Machine-learning estimates, not calculations

When Co migration by the interstitial mechanism in GeO2 (P42/mnm) (rutile, charge +3) is calculated with ML-r²SCAN, the migration barrier is 2.14 eV.

When P_i diffusion in Ge (1- charge state) is calculated with surrogate r²SCAN, the migration barrier is 0.66 eV.

We ran surrogate HSE06 on substitutional carbon on the zinc site complexed with substitutional cadmium on the zinc site in ZnO (remark: shallow levels aren't counted) and found that its (0/2+) level relative to the valence band maximum is 2.24 eV.

When substitutional chlorine on the selenium site complexed with substitutional tin on the zinc site in ZnSe is calculated with ML-estimated HSE06 (remark: shallow levels aren't counted), the (1+/3+) level relative to the valence band maximum is 0.83 eV.

We ran surrogate r²SCAN on vacancy-mediated yttrium diffusion on the scandium sublattice in bixbyite Sc2O3 (3- charge state) and found that its migration barrier is 2.75 eV.

We ran ML-predicted HSE06 on substitutional arsenic on the carbon site complexed with an interstitial lithium atom in 4H-SiC and found that its pair binding energy ((As_C-Li_i)⁰ formed from As_C¹⁺ + Li_i¹⁻, positive = bound) is 0.96 eV.

When substitutional carbon on the silicon site complexed with substitutional gallium on the silicon site in beta-Si3N4 (#176) is calculated with ML-estimated HSE06 (remark: shallow levels aren't counted), the (0/1+) level's depth below the conduction band minimum is 5.66 eV.

When substitutional silicon on the gallium site complexed with an interstitial carbon atom in GaAs is calculated with ML-estimated HSE06, the pair binding energy ((Si_Ga-C_i)⁰ formed from Si_Ga¹⁺ + C_i¹⁻, positive = bound) is 0.87 eV.